Machine-learning estimates, not calculations

crystal	functional	remark	result
ScRh3(110)/CoSn(10-10) stack	estimated r2SCAN+rVV10	-	work of separation (WoS) 3.45 J/m²
Pb(110)/Cs2P3(001) stack	estimated r2SCAN+rVV10	this method failed a lab check: work of separation	work of separation (WoS) 0.28 J/m²
Fm-3m TiC(100) on P4/nmm HfSiS(001)	estimated r2SCAN+rVV10	-	work of separation (WoS) 0.46 J/m²
ZrB12(111)/PrCd(100) stack	estimated r2SCAN+rVV10	-	work of separation (WoS) 3.91 J/m²
R-3 NiTiO3(0001) on Fm-3m Li2O(111)	estimated r2SCAN+rVV10	-	work of separation (WoS) 1.73 J/m²
MgH2(100)/Te(10-10) stack	estimated r2SCAN+rVV10	-	work of separation (WoS) 0.28 J/m²
Hf5Te4(110)/LaGaO3(001) stack	estimated r2SCAN+rVV10	this method failed a lab check: work of separation	work of separation (WoS) 1.31 J/m²
TaIr3(100)/GaAs(100) stack	estimated r2SCAN+rVV10	this method failed a lab check: work of separation	work of separation (WoS) 3.86 J/m²
TiS2(0001)/NaYS2(10-11) stack	estimated r2SCAN+rVV10	-	work of separation (WoS) 0.29 J/m²
Rb2CaH4(001)/ZnSe2(100) stack	estimated r2SCAN+rVV10	-	work of separation (WoS) 0.29 J/m²
Cr3C2(001)/LaSF(101) stack	estimated r2SCAN+rVV10	this method failed a lab check: work of separation	work of separation (WoS) 1.71 J/m²
TaSe3(001)/K2PtS2(001) stack	estimated r2SCAN+rVV10	this method failed a lab check: work of separation	work of separation (WoS) 0.45 J/m²
Ta(110)/C-terminated WC(0001) (tungsten carbide structure) stack	estimated r2SCAN+rVV10	this method has passed no lab check, and failed one on pairs that react	interfacial cleavage energy 8.33 J/m²
Tm2O2S(0001)/Bi2O2Se(101) stack	estimated r2SCAN+rVV10	-	work of separation (WoS) 0.63 J/m²
F-43m AlAs(100) on Fd-3m Ge(100)	estimated r2SCAN+rVV10	-	work of separation (WoS) 1.81 J/m²
Be(0001)/Li2O(111) (antifluorite structure) stack	estimated r2SCAN+rVV10	this method failed a lab check: a work of adhesion's change between two substrates	interfacial cleavage energy 0.63 J/m²
fcc Co(110)/Ni(111) stack	estimated r2SCAN+rVV10	-	work of separation (WoS) 3.88 J/m²
Cu(110)/In(110) stack	estimated r2SCAN+rVV10	-	work of separation (WoS) 2.21 J/m²
Fd-3m Si(110) on Cmcm AgCuS(010)	estimated r2SCAN+rVV10	-	work of separation (WoS) 1.88 J/m²
Mg(0001)/Cu2CdGeSe4(103) stack	estimated r2SCAN+rVV10	this method failed a lab check: work of separation	work of separation (WoS) 0.98 J/m²
Li(110)/WO3(−101) (monoclinic tungsten trioxide structure) stack	estimated r2SCAN+rVV10	this method failed a lab check: a work of adhesion's change between two substrates	interfacial cleavage energy 2.07 J/m²
CrB4(001)/Al(111) stack	estimated r2SCAN+rVV10	-	work of separation (WoS) 2.94 J/m²
NiAl(110)/TaSi2(11−21) (C40 structure) stack	estimated r2SCAN+rVV10	this method has passed no lab check, and failed one on pairs that react	interfacial cleavage energy 3.07 J/m²
Fm-3m NbC(100) on P213 RhSi(110)	estimated r2SCAN+rVV10	-	work of separation (WoS) 2.42 J/m²